Estimates from a network trained on simulations for possibly hypothetical materials

## alpha-YbPdSn (10-11)
ML-r2SCAN results
WF: 3.4 eV

## Li2Ta3Pd2CuZn3 [I-4m2], (116) surface
ML-r2SCAN results
WF: 4.0 eV